Estimates, from a fitted model

For each compound: ML-estimated room-temperature thermal conductivity [W/(cm K)]; ML-estimated energy of formation [eV/at.]; ML-estimated Debye temperature θ_D [K]; ML-estimated volume per atom V₀ [Å³]; ML-estimated highest phonon frequency ω_max [cm⁻¹]
HAlGe0.05Si2.95O8: 0.0308 -2.97 576 12.38 1900
GdAgTe2: 0.0088 -1.04 178 29.2 160
potassium silver oxide KAg3O2: 0.0102 -0.54 173 19.22 510
NbAsS: 0.066 -0.85 389 17.24 390
SrCo1.81Fe0.19As2: 0.087 -0.62 267 18.37 280
Rb9FeTe6: 0.0077 -1.04 126 43.7 160
LaCuSe0.33S0.67O: 0.0192 -2.27 311 17.30 480
Er5Pd2In intermetallic: 0.0398 -0.71 179 24.7 170
CsFeSCl2: 0.0103 -1.40 171 27.7 430
V3FeO10 (P21/m): 0.0277 -2.08 393 13.80 1000
ZnIn3Te8S8: 0.0082 -0.31 192 27.1 320
BAgSe2: 0.0103 -0.17 213 19.10 620
yttrium lead iron oxide Y2.9Pb0.1Fe5O12: 0.057 -2.55 550 11.87 730
Cu3NbS3.62Se0.38: 0.0300 -0.70 289 20.4 440
barium manganese telluride Ba0.93Mn0.07Te: 0.0211 -1.91 166 40.7 120
silver tin mercury sulfide Ag2SnHgS4: 0.0072 -0.30 183 24.3 350
CdTa2S4: 0.0460 -1.09 229 20.3 410
cesium barium fluoride CsBaF3: 0.0155 -3.64 220 23.5 270
Si3N3.56S0.15O0.22: 0.267 -1.35 889 11.56 1100
Cl2CuSSb: 0.0095 -0.65 228 22.1 350
cobalt sodium selenide CoNaSe2: 0.0282 -0.71 271 19.65 260
cerium yttrium sulfide CeYS3: 0.0128 -2.40 302 23.3 310
yttrium copper arsenide YCuAs: 0.0283 -0.97 346 18.85 220
cesium silver bromide CsAg2Br3: 0.00170 -1.03 103 32.8 170
indium silver oxide In5AgO8: 0.066 -1.70 367 13.26 660
B6Te2Ni: 0.247 -0.10 465 12.55 1100
bismuth iron sulfide BiFeS3: 0.0165 -0.43 225 21.8 350
hafnium aluminum zinc nitride Hf2Al3Zn2N7: 0.0491 -1.39 511 11.59 810
KMgAgBi2Se5: 0.0051 -0.68 183 26.9 220
platinum bromide PtBr: 0.094 -0.21 128 23.4 250
BiAsSe3: 0.0062 -0.21 179 26.1 240
lead iodide Pb3I7: 0.0055 -0.58 99.0 42.4 110